# ML estimates for known or invented materials

formula  space group  system  theory  result
Cu2CdO4  Fd-3m  -  ML-HSE06  high-frequency relative permittivity 7.56
Hf4RuZn3  P4/mmm  (100) surface  ML-r2SCAN  work function φ 3.95 eV